# Machine-learning estimates for possibly hypothetical materials (not first-principles results)

ML-HSE06+SOC gives an In0.9375Ga0.0625As/In0.5Al0.5As heterostructure, coherently strained to (001)-oriented InP (remark: this method failed a lab check) a valence band offset Ev(first layer) − Ev(second layer) of 0.40 eV.

ML-HSE06+SOC gives a Zn0.5625Mg0.4375Se0.0625Te0.9375/Zn0.3125Mg0.6875Te heterostructure, coherently strained to (001)-oriented In0.1875Al0.8125Sb (remark: this method failed a lab check) a valence band offset Ev(first layer) − Ev(second layer) of 0.16 eV.

ML-HSE06+SOC predicts that an In0.75Al0.25P0.9375Sb0.0625/Al0.375Ga0.625As0.0625Sb0.9375 heterostructure, coherently strained to (110)-oriented MgS0.625Te0.375 (remark: this method failed a lab check) has a valence band offset Ev(first layer) − Ev(second layer) of -0.92 eV.

ML-HSE06+SOC predicts that In0.1875Ga0.8125As0.5625P0.4375/Hg0.125Mg0.875S on GaP(001) (remark: this method failed a lab check) has a valence band offset Ev(first layer) − Ev(second layer) of 1.95 eV.

ML-HSE06+SOC gives an In0.9375Al0.0625As0.75Sb0.25/InP0.5Sb0.5 heterostructure, coherently strained to (001)-oriented InP (remark: this method failed a lab check) a valence band offset Ev(first layer) − Ev(second layer) of -0.06 eV.

ML-HSE06+SOC gives Zn0.4375Cd0.5625Se/In0.25Al0.75As0.4375Sb0.5625 on In0.25Al0.75Sb(001) (remark: this method failed a lab check) a valence band offset Ev(first layer) − Ev(second layer) of -0.81 eV.

ML-HSE06+SOC gives an Al0.3125Ga0.6875As/AlAs heterostructure, coherently strained to (001)-oriented In0.625Al0.375As (remark: this method failed a lab check) a valence band offset Ev(first layer) − Ev(second layer) of 0.40 eV.

ML-HSE06+SOC gives a Zn0.625Cd0.375Se/CdS0.6875Se0.3125 heterostructure, coherently strained to (110)-oriented InAs0.625P0.375 (remark: this method failed a lab check) a valence band offset Ev(first layer) − Ev(second layer) of 0.37 eV.

ML-HSE06+SOC predicts that an InAs0.75Sb0.25/GaAs0.0625Sb0.9375 heterostructure, coherently strained to (001)-oriented GaSb (remark: this method failed a lab check) has a valence band offset Ev(first layer) − Ev(second layer) of -0.28 eV.

ML-HSE06+SOC predicts that an In0.4375Al0.5625As0.25P0.75/AlAs0.625Sb0.375 heterostructure, coherently strained to (001)-oriented AlP0.875Sb0.125 (remark: this method failed a lab check) has a valence band offset Ev(first layer) − Ev(second layer) of -0.79 eV.

ML-HSE06+SOC gives a CdS0.375Se0.625/In0.4375Al0.5625As heterostructure, coherently strained to (001)-oriented InP (remark: this method failed a lab check) a valence band offset Ev(first layer) − Ev(second layer) of -0.68 eV.

ML-HSE06+SOC gives a MgS0.375Se0.625/InAs0.75P0.25 heterostructure, coherently strained to (001)-oriented MgSe (remark: this method failed a lab check) a valence band offset Ev(first layer) − Ev(second layer) of -1.87 eV.

ML-HSE06+SOC predicts that a GaAs/Al0.9375Ga0.0625As0.625P0.375 heterostructure, coherently strained to (001)-oriented In0.375Ga0.625As (remark: this method failed a lab check) has a valence band offset Ev(first layer) − Ev(second layer) of 0.61 eV.

ML-HSE06+SOC predicts that In0.4375Al0.5625As0.625Sb0.375/In0.1875Al0.8125As0.5625Sb0.4375 on InP(001) (remark: this method failed a lab check) has a valence band offset Ev(first layer) − Ev(second layer) of 0.15 eV.

ML-HSE06+SOC gives an In0.4375Ga0.5625Sb/In0.125Al0.1875Ga0.6875Sb heterostructure, coherently strained to (001)-oriented In0.75Ga0.25Sb (remark: this method failed a lab check) a valence band offset Ev(first layer) − Ev(second layer) of -0.01 eV.

ML-HSE06+SOC gives InAs0.0625P0.9375/Al0.6875Ga0.3125Sb on GaSb(001) (remark: this method failed a lab check) a valence band offset Ev(first layer) − Ev(second layer) of -0.54 eV.